Estimates, from a fitted model

# ML-estimated volume per atom [Å³/atom]; ML-estimated bulk modulus [GPa]; ML-estimated Debye characteristic temperature [K]
AsH10Ga4S2I3 = 19.83 11.3 158
MnH3Na4ClBrO2 = 16.23 26.9 277
CsScO2 = 18.71 68 308
rhombohedral LiScSe2 (R-3m) = 20.8 47.6 303
YNb0.97Ta0.03O4 = 12.29 167 480
CdGa = 20.0 55 175
Dy2Al6Ge4Ni = 19.34 85 359
DySiBrO3 = 15.71 96 365
FeC6Se2SN10F6 = 15.22 13.1 215
Sr2Fe3As2O2 = 16.65 77 287
Rb2CaCe2MnSi2O12 = 14.53 92 410
TaPb2Se2O8Cl = 16.42 42.7 240
P-1 NaBGe3O8 = 11.66 78 470
P2H4Cr2C2O9F2 = 11.42 34.6 395
Na2TeH4O6 = 10.55 37.6 387
CSeCl0.7Br0.3F3 = 18.67 9.8 158
Pt7Te = 15.79 239 187
Sb3Pb = 30.4 38.5 167
HoB2Rh3 = 12.89 230 481
C8H4ClKLi2O = 12.37 16.3 284
CoH8C4S7 = 14.47 13.3 253
LiAl0.6Fe0.4Si2O6 = 11.18 118 668
PdRb2O3 = 19.62 37.9 223
Zn3I2O2 = 22.5 34.0 190